Formula & Space group & Method & Result \\
\hline
trigonal Sr$_{3}$P$_{2}$S$_{8}$ & P$\bar{3}$m1 & ML-r2SCAN & ε$_{∞}$ 4.59 \\
SrMgSn & Pnma & ML-r2SCAN & ε$_{∞}$ 18.3 \\
cubic TbU$_{2}$O$_{6}$N & Pa$\bar{3}$ & ML-HSE06, on the structure from r2SCAN & ε$_{∞}$ 5.10 \\
monoclinic Ca(IO$_{3}$)$_{2}$ & P2$_{1}$/c & ML-r2SCAN & ε$_{∞}$ 3.44 \\
N2O5 & Pnma & ML-r2SCAN & ion-clamped dielectric constant (r²SCAN) 2.52 \\
orthorhombic LiCa$_{7}$Sn$_{7}$I$_{28}$Cl & Pmn2$_{1}$ & ML-r2SCAN & ion-clamped dielectric constant (r²SCAN) 4.86 \\
monoclinic La$_{2}$ScMnO$_{7}$ & Pm & ML-HSE06, on the structure from r2SCAN+U & ε$_{∞}$ (HSE06) 5.31 \\
orthorhombic Y$_{4}$N$_{2}$Te$_{3}$ & Pnma & ML-HSE06 & ε$_{∞}$ 7.55 \\
triclinic ordered CaZr$_{0.5}$Ti$_{0.5}$SiO$_{5}$ & P$\bar{1}$ & ML-r2SCAN & ion-clamped dielectric constant (r²SCAN) 3.74 \\
NaSr2SbTe & P4/nmm & ML-r2SCAN & ion-clamped dielectric constant (r²SCAN) 6.53 \\
orthorhombic Li$_{6}$V$_{2}$CoF$_{14}$ & Pna2$_{1}$ & ML-HSE06 & ε$_{∞}$ 2.19 \\
monoclinic Ni$_{3}$In$_{2}$O$_{6}$ & C2/m & ML-HSE06 & ε$_{∞}$ 4.37 \\
cubic Bi$_{2}$MnS$_{4}$ & Fd$\bar{3}$m & ML-HSE06 & ε$_{∞}$ 8.4 \\
tetragonal Ca$_{4}$ZnTe$_{3}$O$_{11}$ & I4/m & ML-r2SCAN & ε$_{∞}$ 3.98 \\
tetragonal CuZnO$_{2}$ & P$\bar{4}$m2 & ML-r2SCAN & ion-clamped dielectric constant (r²SCAN) 6.08 \\
monoclinic CdIn$_{3}$AsSe$_{4}$ & Pm & ML-HSE06 & ε$_{∞}$ 6.89 \\
HgAl3As3Se & Pmn21 & ML-HSEsol & ε$_{∞}$ 8.4 \\
triclinic Na$_{3}$Li$_{2}$Lu$_{4}$Bi$_{3}$O$_{16}$ & P$\bar{1}$ & ML-r2SCAN & ε$_{∞}$ 3.97 \\
BiScO3 & R-3 & ML-HSE06 & ε$_{∞}$ 4.47 \\
orthorhombic Ba$_{3}$Mn$_{2}$O$_{7}$ & Pnma & ML-r2SCAN and HSE06 & ε$_{∞}$ 4.74 \\
Ra2MgZnAs2F2 & P-4m2 & ML-r2SCAN & ion-clamped dielectric constant (r²SCAN) 6.17 \\
AcBi2O4Br & P-4m2 & ML-r2SCAN & ε$_{∞}$ 5.30 \\
orthorhombic Ba$_{2}$TlGa$_{4}$AsO$_{10}$ & Pmc2$_{1}$ & ML-HSE06 & ε$_{∞}$ 3.34 \\
Ba9Sr3Zn2Cd6As16 & I4122 & ML-HSE06 & ε$_{∞}$ 10.0 \\